ML estimates for known or invented materials (not first-principles results)

ML-DFT-r2SCAN gives rhombohedral Sc4Rh2Ag (R-3m, rhombohedral) an absorption cross section per unit volume of a small sphere in water from 400 to 700 nm of 19.3 μm²/μm³.
ML-DFT-r2SCAN predicts that tetragonal Mg6In5Pd2PtAu6 (I4/mmm, tetragonal) has an absorption cross section per unit volume of a small sphere in water from 400 to 700 nm of 18.1 μm²/μm³.
ML-DFT-r2SCAN predicts that tetragonal VCrPt6 (P4/mmm, tetragonal) has an absorption cross section per unit volume of a small sphere in water from 400 to 700 nm of 9.6 μm²/μm³.
ML-DFT-r2SCAN gives orthorhombic La2AlZn3 (Fmmm, orthorhombic) an absorption cross section per unit volume of a small sphere in water from 400 to 700 nm of 22.6 μm²/μm³.
ML-DFT-r2SCAN predicts that rhombohedral Sr2In3Ge2Au2 (R-3, rhombohedral) has an absorption cross section per unit volume of a small sphere in water from 400 to 700 nm of 14.4 μm²/μm³.
ML-DFT-r2SCAN gives monoclinic Zn2GaAl8 (C2/m, monoclinic) an absorption cross section per unit volume of a small sphere in water from 400 to 700 nm of 3.10 μm²/μm³.
ML-r²SCAN+rVV10 predicts that rhombohedral Sr6LaGdTi8Al8 (R-3, rhombohedral) has an absorption cross section per unit volume of a small sphere in water from 400 to 700 nm of 18.8 μm²/μm³.
ML-DFT-r2SCAN predicts that Ca2Au5Ga3 (Ibam) has an absorption cross section per unit volume of a small sphere in water from 400 to 700 nm of 24.5 μm²/μm³.
ML-DFT-r2SCAN gives orthorhombic LaSnLi4 (Cmmm, orthorhombic) an absorption cross section per unit volume of a small sphere in water from 400 to 700 nm of 18.5 μm²/μm³.
ML-DFT-r2SCAN predicts that cubic FePdRhZn (F-43m, cubic) has an absorption cross section per unit volume of a small sphere in water from 400 to 700 nm of 12.1 μm²/μm³.
ML-DFT-r2SCAN gives YNi3Pt2 (R-3m) an absorption cross section per unit volume of a small sphere in water from 400 to 700 nm of 16.1 μm²/μm³.
ML-DFT-r2SCAN predicts that TaNiP (Pnma) has an absorption cross section per unit volume of a small sphere in water from 400 to 700 nm of 12.2 μm²/μm³.
ML-DFT-r2SCAN gives tetragonal Pd8Sc2S (P4/mmm, tetragonal) an absorption cross section per unit volume of a small sphere in water from 400 to 700 nm of 12.1 μm²/μm³.
ML-DFT-r2SCAN predicts that hexagonal Ti2NiSb2 (P6_3/mmc, hexagonal) has an absorption cross section per unit volume of a small sphere in water from 400 to 700 nm of 13.3 μm²/μm³.
ML-DFT-r2SCAN gives rhombohedral ZrMo2Pt5Rh4 (R3m, rhombohedral) an absorption cross section per unit volume of a small sphere in water from 400 to 700 nm of 7.95 μm²/μm³.
ML-DFT-r2SCAN gives tetragonal FeRh3Sn2 (P4/mmm, tetragonal) an absorption cross section per unit volume of a small sphere in water from 400 to 700 nm of 13.9 μm²/μm³.